compound & functional & mass density (ρ) [g/cm³] \\
\hline
amorphous Ge25Sb22Te46S7 & an ML model of a learned potential & 5.54 \\
amorphous As–Sb–Te–Se (27 at.% As, 28 at.% Sb, 34 at.% Te and 11 at.% Se) & an ML model of a learned potential & 5.58 \\
amorphous Ge–Si–Se (54 at.% Ge, 11 at.% Si and 35 at.% Se) & an ML model of a learned potential & 4.44 \\
amorphous Al84Si10Ti6 oxide & an ML model of a learned potential & 2.90 \\
amorphous silicon aluminum lanthanum oxide (Al/(Si+Al+La) = 0.11, La/(Si+Al+La) = 0.05) & an ML model of a learned potential & 2.43 \\
amorphous Sb54Sc39Al7 oxynitride with 40% N & an ML model of a learned potential & 4.77 \\
amorphous TiSiAlO$_x$ (Ti:Si:Al = 65:32:3) & an ML model of a learned potential & 3.39 \\
amorphous As16S10Se57Te17 & an ML model of a learned potential & 4.34 \\
amorphous As–Sb–Te (25 at.% As, 26 at.% Sb and 49 at.% Te) & an ML model of a learned potential & 5.79 \\
amorphous Si-Y-Al-O-N (cation ratio Si:Y:Al = 59:32:9, N/(N+O) = 0.22) & an ML model of a learned potential & 3.52 \\
amorphous SiAlTiO$_x$ (Si:Al:Ti = 46:31:23) & an ML model of a learned potential & 2.64 \\
amorphous Sb76Ta24 oxynitride with 19% N & an ML model of a learned potential & 5.65 \\
amorphous Si63Mg37 oxide & an ML model of a learned potential & 2.46 \\
amorphous Ge–Si–P–Te–Se (17 at.% Ge, 13 at.% Si, 26 at.% P, 35 at.% Te and 9 at.% Se) & an ML model of a learned potential & 4.41 \\
amorphous SiScTaMgO$_x$ (Si:Sc:Ta:Mg = 39:35:21:5) & an ML model of a learned potential & 4.08 \\
amorphous Mg-Si-Ti-O-N (cation ratio Mg:Si:Ti = 48:45:7, N/(N+O) = 0.22) & an ML model of a learned potential & 2.82 \\
amorphous silicon titanium yttrium oxide (Ti/(Si+Ti+Y) = 0.09, Y/(Si+Ti+Y) = 0.05) & an ML model of a learned potential & 2.34 \\
amorphous SiYMgO$_x$ (Si:Y:Mg = 50:30:20) & an ML model of a learned potential & 3.41 \\
amorphous Ga–Ge–As–Se–S (14 at.% Ga, 15 at.% Ge, 16 at.% As, 18 at.% Se and 37 at.% S) & an ML model of a learned potential & 3.71 \\
amorphous Ge–Si–S (51 at.% Ge, 26 at.% Si and 23 at.% S) & an ML model of a learned potential & 3.81 \\
amorphous MgSiAlO$_x$ (Mg:Si:Al = 50:29:21) & an ML model of a learned potential & 2.74 \\
amorphous Sr73Si18Ti9 oxide & an ML model of a learned potential & 4.13 \\
amorphous Si–S (16 at.% Si and 84 at.% S) & an ML model of a learned potential & 1.82 \\
amorphous Ga–Ge–As–Se–S (10 at.% Ga, 6 at.% Ge, 31 at.% As, 23 at.% Se and 30 at.% S) & an ML model of a learned potential & 3.80 \\
amorphous Si78Y12Al10 oxide & an ML model of a learned potential & 2.55 \\
amorphous Sb74Y26 oxide & an ML model of a learned potential & 4.64 \\
amorphous SiAlTiO$_x$ (Si:Al:Ti = 48:42:10) & an ML model of a learned potential & 2.50 \\
amorphous Al–Ge–P–Te (4 at.% Al, 7 at.% Ge, 10 at.% P and 79 at.% Te) & an ML model of a learned potential & 5.40 \\
amorphous Sb56Si7S37 & an ML model of a learned potential & 4.61 \\
amorphous SiTaAlO$_x$ (Si:Ta:Al = 48:28:24) & an ML model of a learned potential & 3.69 \\
amorphous Ge27Se23Te50 & an ML model of a learned potential & 4.92 \\
amorphous Ga–Si–Te–Se (34 at.% Ga, 13 at.% Si, 16 at.% Te and 37 at.% Se) & an ML model of a learned potential & 4.38 \\